Values estimated by a neural network for known or invented materials (not first-principles results).

ML-r2SCAN+rVV10 with HSE06 band edges gives La on Ba's site in Ba3TiS5 (space group I4/mcm) (in the growth that favours it most) (remark: further charges may be stable) a formation energy ΔEf with the Fermi level at the center of the bandgap of -0.3 eV.
an ML model of the study of a defect (r2SCAN+rVV10, against HSE06's band edges) predicts that Ga on In's site in InP (space group F-43m) (remark: further charges may be stable) has a defect formation energy for a midgap Fermi level, minimized over the allowed atomic chemical potentials of 0.1 eV.
ML-r2SCAN with HSE06 band edges predicts that the Sn_{Bi} defect in bismuth vanadate (space group I4₁/amd) (growth conditions most conducive to defect formation) (remark: further charges may be stable) has a formation energy ΔEf with the Fermi level at the center of the bandgap of 1.1 eV.
ML-r2SCAN+rVV10 with HSE06 band edges gives the Seᵢ defect in SiBi₄Se₈ (space group F4̄3m) (growth conditions most conducive to defect formation) (remark: further charges may be stable) a formation energy ΔEf with the Fermi level at the center of the bandgap of 0.9 eV.
ML-r2SCAN with HSE06 band edges predicts that the Na_{Te} defect in Na₂ThSnTe₄ (space group P2/m) (growth conditions most conducive to defect formation) (remark: further charges may be stable) has a formation energy ΔEf with the Fermi level at the center of the bandgap of 1.9 eV.
ML-r2SCAN with HSE06 band edges gives Sr on Rb's site in RbSi (space group I41/acd) (in the growth that favours it most) (remark: further charges may be stable) a formation energy ΔEf with the Fermi level at the center of the bandgap of 0.4 eV.
an ML model of the study of a defect (r2SCAN+rVV10, against HSE06's band edges) gives interstitial Ni in BiIn3S4 (space group Cc) (remark: further charges may be stable) a defect formation energy for a midgap Fermi level, minimized over the allowed atomic chemical potentials of 0.4 eV.
ML-r2SCAN+rVV10 with HSE06 band edges gives the Sb_{Ge} defect in AgInGeTe₄ (space group I4̄) (growth conditions most conducive to defect formation) (remark: further charges may be stable) a formation energy ΔEf with the Fermi level at the center of the bandgap of 0.9 eV.
an ML model of the study of a defect (r2SCAN, against HSE06's band edges) predicts that In on Si's site in Be2SnSiAs4 (space group I-4) (remark: further charges may be stable) has a defect formation energy for a midgap Fermi level, minimized over the allowed atomic chemical potentials of 0.1 eV.
ML-r2SCAN+rVV10 with HSE06 band edges predicts that the Pm_{Te} defect in YCuTe₂ (space group P3m1) (growth conditions most conducive to defect formation) (remark: further charges may be stable) has a formation energy ΔEf with the Fermi level at the center of the bandgap of 3.8 eV.
an ML model of the study of a defect (r2SCAN+rVV10, against HSE06's band edges) gives the Baᵢ defect in Ba₂Sn₃P₂S₁₂ (space group P6₃/mmc) (remark: further charges may be stable) a defect formation energy for a midgap Fermi level, minimized over the allowed atomic chemical potentials of 2.5 eV.
ML-r2SCAN with HSE06 band edges predicts that the Sᵢ defect in enargite-type copper thiophosphate (growth conditions most conducive to defect formation) (remark: further charges may be stable) has a formation energy ΔEf with the Fermi level at the center of the bandgap of 2.6 eV.